Machine-learning estimates, not calculations

[ML-estimated r²SCAN+rVV10] cubic AlAs(111)B with a rhombohedral Th3N4(0001) overlayer: interfacial work of separation = 1.5 J/m²
[ML-estimated r²SCAN+rVV10] orthorhombic Nb2B3(010) with a tetragonal ZrS(001) overlayer: interfacial work of separation = 2.3 J/m²
[ML-estimated r²SCAN+rVV10] cubic ScPt(110) with a monoclinic Nb2Se(001) overlayer: interfacial work of separation = 1.6 J/m²
[ML-estimated r²SCAN+rVV10] Mg(0001) on LaAlO3(10−10) (rhombohedral perovskite type) (remark: this method failed a lab check: a work of adhesion's change between two substrates): interfacial work of separation = 0.9 J/m²
[ML-estimated r²SCAN+rVV10] P-3m1 Ti2O(0001) on Pnma SrCaGe(100) (remark: this method failed a lab check: work of separation): interfacial work of separation = 1.3 J/m²
[ML-estimated r²SCAN+rVV10] α-GaF3(01-12) with a tetragonal Mo5Si3(101) overlayer (remark: this method failed a lab check: work of separation): interfacial work of separation = 1.3 J/m²
[ML-estimated r²SCAN+rVV10] rhombohedral As(0001) with a bct In(001) overlayer: interfacial work of separation = 0.5 J/m²
[ML-estimated r²SCAN+rVV10] Pt(001) on ZrC(001) (rock salt structure) (remark: this method has passed no lab check, and failed one on pairs that react): interfacial work of separation = 3.9 J/m²
[ML-estimated r²SCAN+rVV10] hexagonal Sc5Si3(0001) with a tetragonal WSi2(110) overlayer: interfacial work of separation = 3.2 J/m²
[ML-estimated r²SCAN+rVV10] Bi(0001) on TaC(001) (rock salt type) (remark: this method has passed no lab check, and failed one on pairs that react): interfacial work of separation = 0.8 J/m²
[ML-estimated r²SCAN+rVV10] P63/mmc NiAs(10-11) on F-43m ZnSe(110) (remark: this method failed a lab check: work of separation): interfacial work of separation = 0.4 J/m²
[ML-estimated r²SCAN+rVV10] orthorhombic ZrGe2(021) with a cubic LaNi2(111) overlayer: interfacial work of separation = 2.5 J/m²
[ML-estimated r²SCAN+rVV10] Cmcm BaCu4S3(010) on R-3m NaHoS2(0001): interfacial work of separation = 1 J/m²
[ML-estimated r²SCAN+rVV10] cubic Co2MnGa(110) with a NaCl-type TbAs(100) overlayer: interfacial work of separation = 2.1 J/m²
[ML-estimated r²SCAN+rVV10] L12 ThRh3(100) with an orthorhombic PtGe(001) overlayer: interfacial work of separation = 3.9 J/m²
[ML-estimated r²SCAN+rVV10] orthorhombic YF3(010) with an orthorhombic FeAl6(100) overlayer (remark: this method failed a lab check: work of separation): interfacial work of separation = 0.6 J/m²
[ML-estimated r²SCAN+rVV10] cubic MgPd(110) with a cubic RhSi(110) overlayer: interfacial work of separation = 2.9 J/m²
[ML-estimated r²SCAN+rVV10] Pm-3m TbZn(111) on Pnma NiSi(001): interfacial work of separation = 3.2 J/m²
[ML-estimated r²SCAN+rVV10] tetragonal V3B2(201) with a cubic ScPt3(110) overlayer: interfacial work of separation = 5 J/m²
[ML-estimated r²SCAN+rVV10] trigonal SrMg2As2(0001) with an orthorhombic As2SO6(001) overlayer: interfacial work of separation = 0.7 J/m²
[ML-estimated r²SCAN+rVV10] orthorhombic Cs2Se3(010) with a tetragonal TiAl3(001) overlayer (remark: this method failed a lab check: work of separation): interfacial work of separation = 1.5 J/m²
[ML-estimated r²SCAN+rVV10] t-HfO2(101) with a hexagonal Sr(10-10) overlayer (remark: this method failed a lab check: work of separation): interfacial work of separation = 1 J/m²
[ML-estimated r²SCAN+rVV10] Imm2 Cu2GeTe3(121) on R-3c Cr2O3(01-12) (remark: this method failed a lab check: work of separation): interfacial work of separation = 0.9 J/m²
[ML-estimated r²SCAN+rVV10] V(110) on C-terminated WC(0001) (tungsten carbide type) (remark: this method has passed no lab check, and failed one on pairs that react): interfacial work of separation = 9.4 J/m²